Rb₄CaCl₆ (rubidium calcium chloride) features an ML-estimated bandgap of 7.73 eV.

FeAg₀.₉₉Cu₀.₀₁S₂ (iron silver copper sulfide) features an ML-estimated bandgap of 0.72 eV.

H₃CSeF₃ features an ML-estimated bandgap of 4.07 eV.

Ba₀.₀₅Sr₀.₉₅Te₂ (barium strontium telluride) features an ML-estimated bandgap of 1.32 eV.

Ti₀.₉₂Ge₀.₀₈Se₂ features an ML-estimated bandgap of 0.13 eV.

Rb₂NaGdI₆ (rubidium sodium gadolinium iodide) features an ML-estimated bandgap of 3.18 eV.

RbSmSiSe₄ features an ML-estimated bandgap of 2.73 eV.

Cu2MoS4 features an ML-estimated bandgap of 1.84 eV.

Sb₂S₀.₃Se₂.₇ features an ML-estimated bandgap of 1.63 eV.

BaGeTe3 features an ML-estimated bandgap of 0.69 eV.

Ti0.1Nd0.9NbO4 (C2/c) features an ML-estimated bandgap of 4.68 eV.

La₃AlCuSe₇ (lanthanum aluminum copper selenide) features an ML-estimated bandgap of 2.18 eV.

Zn₀.₆Cd₀.₄Cu₂SnS₄ features an ML-estimated bandgap of 1.10 eV.

Na₂CuAsS₃ features an ML-estimated bandgap of 2.08 eV.